Estimated by a model fitted to DFT

Formula; Space group; Case; Functional; Migration barrier [eV]
β-gallium(III) oxide; C2/m; interstitial Mo diffusion, singly positive; surrogate DFT-r2SCAN; 0.73
hexagonal lanthana; P3̄m1; O-vacancy-assisted migration of O-site Cl, singly positive; ML-predicted DFT-r2SCAN; 1.78
zinc-blende gallium antimonide; F4̄3m; interstitial N diffusion, singly positive; surrogate DFT-HSE06; 0.9
rock-salt zirconium mononitride; Fm3̄m; Zr-vacancy-assisted migration of Zr-site P; surrogate DFT-r2SCAN; 3.13
wurtzite gallium(III) nitride; P6₃mc; interstitial Cu diffusion, doubly positive; estimated DFT-r2SCAN; 0.81
4H-silicon carbide; P6₃mc; C-vacancy-assisted migration of C-site Mg, net charge -4; surrogate DFT-r2SCAN; 4.01
Al2O3; R-3c; Co migration by the interstitial mechanism, corundum, charge +2; ML-DFT-HSE06; 3.04
CaF2; Fm-3m; Pt migration by the interstitial mechanism, fluorite-type, charge 0; ML-predicted DFT-r2SCAN; 1.06